1. MgBe3C2 in P63mc: ML-HSE06 with spin-orbit coupling where it matters, averaged at 300 K, over all directions average effective mass of holes with the HSE06 hybrid functional 0.61 m0
2. C11H8N4 in Fm-3m: ML-r2SCAN+rVV10 effective mass of holes 6.4 m0
3. Ca2 O5 Se1 in I4mm, tetragonal: ML-r2SCAN effective mass of holes 2.82 m0
4. Rb3K2CuSb2 in R-3m: ML-r2SCAN+rVV10 effective mass of holes 2.40 m0
5. Cs2 Pt3 S6 U1 in Cm, monoclinic: ML-r2SCAN+rVV10 effective mass of holes 6.9 m0
6. Ca1 H1 I1 S1 in P6$_{3}$mc, hexagonal: ML-r2SCAN+rVV10 effective mass of holes 1.58 m0
7. B3 Ba1 O6 Rb1 in P6$_{3}$22, hexagonal: ML-r2SCAN effective mass of holes 3.4 m0
8. CsThCu3S4 in R-3m: ML-r2SCAN effective mass of holes 1.45 m0
9. As1 Hf1 Rb1 Se1 in R3m, rhombohedral: ML-r2SCAN+rVV10 effective mass of holes 0.46 m0
10. AgRh(CO3)2 in R-3: ML-r2SCAN effective mass of holes 4.0 m0
11. Ba3 Na1 O6 Tc1 in R$\bar{3}$c, rhombohedral: ML-r2SCAN effective mass of holes 7.0 m0
12. As4 Mo1 O16 W2 in P2$_{1}$/c, monoclinic: ML-r2SCAN+U effective mass of holes 6.5 m0
13. O6 Sr2 Te1 Zn1 in C2/m, monoclinic: ML-r2SCAN effective mass of holes 1.49 m0
14. Hf1 O8 Sn3 in R32, rhombohedral: ML-r2SCAN effective mass of holes 3.7 m0
15. Ag6 O6 W1 in R$\bar{3}$, rhombohedral: ML-r2SCAN effective mass of holes 2.38 m0
16. Na1 Pb1 S2 Tl1 in P2$_{1}$, monoclinic: ML-r2SCAN+rVV10, without spin-orbit coupling, averaged at 300 K, over all directions average effective mass of holes 0.51 m0